1. rhombohedral GaScBa2 (R3m, rhombohedral): an ML model of the bands' velocities (r²SCAN, with PBEsol's spin-orbit correction) unscreened plasma frequency ωp from the r²SCAN functional 1.50 eV